ML-HSE06 gives Sc2Sn2Te7 (P41212) an estimated band-gap energy of 0.57 eV.